These calculated values have been blurred a little, so none is exact.

For a system consisting of the magnesium-scandium pair (Mg_{Hf}–Sc_{Hf}) in ordered Hf0.5Zr0.5O2 (Pc, ordered arrangement of the alloy atoms) (remark: the host may rearrange around Mg_Hf–Sc_Hf(0)), the approximate PBE0 trap level Et − Ev (0/1-) is 1.52 eV.
Turning to substitutional Be on the Ga or In site at the In0.5Ga0.5As/InP(001) heterointerface (1.43 × 10¹⁴ atoms per square centimeter), the approximate r2SCAN meta-GGA E(In site, 7th InP atomic layer) − E(main interface site) amounts to 0.26 eV.
Density functional theory with approximate HSE06 hybrid DFT puts the metastable trap depth Ec − Et (3+/2+) for the nitrogen-hydrogen pair (N_{O}–H_{i}) in monoclinic ZrO2 (P2_1/c) at about 4.7 eV.
For the trap level Et − Ev (1-/2-) for Ba on Hf's site next to Sn on Hf's site in monoclinic HfO2 (P21/c), the approximate r2SCAN meta-GGA value is about 1.2 eV.
We report the approximate HSE06 hybrid DFT binding energy of the complex for (Hf_{In}-Mo_{In})[2+] formed from Hf_{In}[1+] + Mo_{In}[1+] (> 0 is attractive) for the hafnium-molybdenum pair (Hf_{In}–Mo_{In}) in c-In2O3 as -0.57 eV.
The approximate PBE0 number for the trap level Et − Ev (3+/1+) of the carbon-vacancy pair (C_{Al}–Vac_{O}) in α-Al2O3 (remark: C_Al–v_O(+3) may not be converged; C_Al–v_O can rearrange into a lower defect) is about 3.46 eV.
Checked the approximate HSE06 + spin-orbit coupling electron Schottky barrier shift ΔφBn for S substituting for Ge in atomic layer 1 (site 7, coordinated by 3 Ti, 1 Ge and 2 Si) in wide sample 2 of the interface between Si0.5Ge0.5 and amorphous Ti0.50(Si,Ge)0.50 and got about 0.16 eV.
The Schottky barrier height for electrons for Te(10-10) (P3_121) covered by Cr(100) (Im-3m) (remark: this method failed a lab check: a barrier's change between two metals on one substrate), according to approximate r2SCAN+rVV10 with HSE06 band edges, is 0.43 eV.
For the unrelaxed work of separation W_sep for the Zn(10-10)/single-layer MoSSe (S side down) contact, the approximate r2SCAN+rVV10 value is about 0.5 J/m².
Entry for the Br interstitial at the interface between Si0.75Ge0.25 and the Si(110) substrate (0.6 × 10¹⁴ atoms per square centimeter) (remark: another sort of site lies lower; the alloy is an ordered stand-in): approximate r2SCAN meta-GGA impurity segregation energy (interface minus bulk Si0.75Ge0.25) = about 0.00 eV.
Note on In for Si in plane 1 (site 1, with 1 Ti and 4 Si as neighbours) at a contact of amorphous Ti0.50Si0.50 on Si, wide sample 9: electron Schottky barrier shift ΔφBn with approximate r2SCAN (VASP, unrelaxed, spin orbit: False) is about 0.18 eV.
At the approximate r2SCAN meta-GGA level, the relative solute energy in bulk Si0.75Ge0.25 (solute in bulk Si taken as zero) for the Si0.75Ge0.25/Si(110) heterostructure with an interfacial Ge or Si atom replaced by Be (1.19 × 10¹⁴ atoms per square centimeter) (remark: the alloy is an ordered stand-in) is -0.19 eV.
Approximate HSE06 hybrid DFT | Ge migration by the vacancy mechanism in Al2O3 (R-3c, corundum, on Al's site, paired with a vacancy of Al, charge -2) | migration barrier within the (0 0 1) plane | 2.69 eV
The E_seg per defect that approximate r2SCAN (Ansatz, relaxing) assigns to a Σ27(552) grain boundary in Mo with S for its roomy atom and S for its tight atom is about -1.8 eV.
The approximate HSE06 + spin-orbit coupling band offset CBM(InAs0.125P0.875) − CBM(In0.8125Al0.1875As) for InAlAs (In fraction 0.8125)/InAsP (P fraction 0.875) on InP(001) is 0.2 eV.
